CeCoOSe$_2$ (C2/m) by ML-DFT-HSE06 => largest atomic moment 2.33 μB
Fe$_8$Co$_2$Hf (C2/m) by ML-DFT-r2SCAN => largest atomic moment 2.84 μB